Rough figures, taken from calculations and perturbed at random

Crystal & System & Theory & Remark & Binding energy (positive if they attract) (Ca_Hf(0) + Nb_Hf(+1) → Ca_Hf–Nb_Hf(+1)) [eV] \\
\hline
monoclinic HfO2 & calcium replacing a hafnium atom next to substitutional niobium on the hafnium sublattice & approximate HSE06 & the host may rearrange around Ca_Hf–Nb_Hf(+1); the host may rearrange around Ca_Hf(0) & 0.21 \\